Neural-network predictions for materials that may not exist

[ML-r2SCAN+rVV10] 1L-MoSe₂ on a VS₂ electrode: W_ad (unrelaxed) = 0.4 J/m2
[ML-r2SCAN with HSE06 band edges] interface between LaRu₂ and diamond(111) (remark: this method failed a lab check): n-type SBH = 4.0 eV
[ML-HSE06 with spin-orbit coupling where it matters, over all directions] BaMg2Ga2N4 (space group Cm): effective mass of electrons = 0.3 mₑ
[an ML model of a dielectric-dependent hybrid + spin-orbit coupling] Sr₀.₅Pb₀.₅HfO₃/BaZr₀.₅Sn₀.₅O₃, (001) orientation, at the in-plane lattice constant of CaTiO₃ (remark: this method failed a lab check): band offset CBM(BaZr₀.₅Sn₀.₅O₃) − CBM(Sr₀.₅Pb₀.₅HfO₃) = 1.5 eV